Machine-learning estimates, not calculations

Task: estimate the ML-estimated HSE06 result for the N_O-Fe_i complex in rhombohedral LaAlO3 (remark: shallow levels aren't counted).
Answer: ε(+4/+3) above the valence band maximum 0.73 eV